P63/mcm Zr5Al3C(10-10) on P63/mmc Ti(0001), fit 4 was studied in ML-r2SCAN+rVV10 (remark: this method failed a lab check), where its work of separation equals 3.8 J/m².
orthorhombic SrZrO$_3$(001)/orthorhombic Y$_3$Ge$_4$(001) was studied in ML-r2SCAN+rVV10 (remark: this method failed a lab check), where its work of separation equals 1.6 J/m².
P21/c La2SiO5(100) on Fm-3m BaTe(100) was studied in ML-r2SCAN+rVV10 (remark: this method failed a lab check), where its work of separation equals 0.7 J/m².
Within ML-r2SCAN+rVV10, hexagonal Zr$_2$InN(10-10)/rhombohedral In$_6$WO$_{12}$(0001) (remark: this method failed a lab check) is found to have a work of separation of 1.6 J/m².
cubic Pd$_3$Sn(100)/tetragonal SrZnF$_4$(001) was studied in ML-r2SCAN+rVV10 (remark: this method failed a lab check), where its work of separation equals 0.6 J/m².
Within ML-r2SCAN+rVV10, hexagonal MnBi(10-11)/tetragonal BiOBr(001) (remark: this method failed a lab check) is found to have a work of separation of 0.5 J/m².
hexagonal Mg(0001)/trigonal Sm$_2$O$_2$Se(01-11), coincidence cell 2 was studied in ML-r2SCAN+rVV10 (remark: this method failed a lab check), where its work of separation equals 0.6 J/m².
Within ML-r2SCAN+rVV10, orthorhombic SiB$_3$(100)/cubic NdCd(110) (remark: this method failed a lab check) is found to have a work of separation of 2.9 J/m².
Within ML-r2SCAN+rVV10, P63mc ZnO(11-20) on F-43m BP(110) (remark: this method failed a lab check) is found to have a work of separation of 1.9 J/m².
Within ML-r2SCAN+rVV10, cubic KHgF$_3$(110)/cubic Ge(110), coincidence cell 2 (remark: this method failed a lab check) is found to have a work of separation of 1.8 J/m².
Within ML-r2SCAN+rVV10, tetragonal FeSn$_2$(110)/cubic Ca$_2$Ta$_2$O$_7$(110) (remark: this method failed a lab check) is found to have a work of separation of 0.7 J/m².
tetragonal CaHCl(001)/tetragonal ZnAl$_2$Se$_4$(001), coincidence cell 2 was studied in ML-r2SCAN+rVV10 (remark: this method failed a lab check), where its work of separation equals 0.4 J/m².
Within ML-r2SCAN+rVV10, hexagonal Ti$_2$GaN(0001)/rhombohedral Bi$_2$Se$_3$(0001) (remark: this method failed a lab check) is found to have a work of separation of 3.1 J/m².
Within ML-r2SCAN+rVV10, Fd-3m NdPt2(100) on P42/mnm SnO2(100) (remark: this method failed a lab check) is found to have a work of separation of 2.9 J/m².
cubic Pt(111)/rhombohedral Zn$_2$SiO$_4$(21-31) was studied in ML-r2SCAN+rVV10 (remark: this method failed a lab check), where its work of separation equals 1.4 J/m².
cubic SrF$_2$(111)/rhombohedral LaAlO$_3$(0001), coincidence cell 3 was studied in ML-r2SCAN+rVV10 (remark: this method failed a lab check), where its work of separation equals 0.9 J/m².
monoclinic MoO$_2$(10-1)/cubic PtSn$_2$(111) was studied in ML-r2SCAN+rVV10 (remark: this method failed a lab check), where its work of separation equals 0.7 J/m².
Within ML-r2SCAN+rVV10, cubic TiN(100)/hexagonal PrBr$_3$(10-11) (remark: this method failed a lab check) is found to have a work of separation of 0.4 J/m².
Within ML-r2SCAN+rVV10, orthorhombic BaZnF$_4$(010)/hexagonal YSF(10-10) (remark: this method failed a lab check) is found to have a work of separation of 0.6 J/m².
cubic CsPbBr$_3$(100)/cubic CaO(100) was studied in ML-r2SCAN+rVV10 (remark: this method failed a lab check), where its work of separation equals 0.5 J/m².
orthorhombic ZnO$_2$H$_2$(001)/tetragonal CuAlS$_2$(101) was studied in ML-r2SCAN+rVV10 (remark: this method failed a lab check), where its work of separation equals 1.3 J/m².
rhombohedral LaAlO$_3$(01-12)/tetragonal SnO(001) was studied in ML-r2SCAN+rVV10 (remark: this method failed a lab check), where its work of separation equals 0.6 J/m².
cubic Na(110)/cubic Mo(100) was studied in ML-r2SCAN+rVV10 (remark: this method failed a lab check), where its work of separation equals 1.3 J/m².
Within ML-r2SCAN+rVV10, hexagonal Zr$_5$Si$_3$(0001)/tetragonal TaMoN(001) (remark: this method failed a lab check) is found to have a work of separation of 2.6 J/m².
cubic SrCl$_2$(111)/CaZn$_2$N$_2$(0001) (P-3m1), coincidence cell 2 was studied in ML-r2SCAN+rVV10 (remark: this method failed a lab check), where its work of separation equals 0.3 J/m².
hexagonal Ti(0001)/cubic GaP(110) was studied in ML-r2SCAN+rVV10 (remark: this method failed a lab check), where its work of separation equals 3.1 J/m².
Within ML-r2SCAN+rVV10, orthorhombic BaI$_2$(001)/tetragonal CuInSe$_2$(103), coincidence cell 2 (remark: this method failed a lab check) is found to have a work of separation of 0.4 J/m².
Within ML-r2SCAN+rVV10, trigonal SrMg$_2$As$_2$(10-11)/trigonal AlPO$_4$(10-10) (remark: this method failed a lab check) is found to have a work of separation of 0.7 J/m².
P21/c XeF3(10-1) on I-42d CuBS2(101) was studied in ML-r2SCAN+rVV10 (remark: this method failed a lab check), where its work of separation equals 1.3 J/m².
Within ML-r2SCAN+rVV10, cubic NaCl(100)/cubic ScSb(100) (remark: this method failed a lab check) is found to have a work of separation of 0.4 J/m².
Within ML-r2SCAN+rVV10, I41md NbAs(001) on Pbca ZnAs(100) (remark: this method failed a lab check) is found to have a work of separation of 2.8 J/m².
Within ML-r2SCAN+rVV10, F-43m ZnS(111)A on I41/amd Mo2N(001) (remark: this method failed a lab check) is found to have a work of separation of 1.8 J/m².